trigonal Mo1 Re1 S2 Se2 (P-3m1) (at 300 K) was studied in ML-r²SCAN+rVV10, where its median phonon MFP for thermal transport equals 194 nm.
Within ML-r2SCAN, tetragonal Hf2Mn4Bi3O15 (hafnium manganese bismuth oxide) (P4/nbm) (at 300 K) is found to have a median phonon MFP for thermal transport of 20 nm.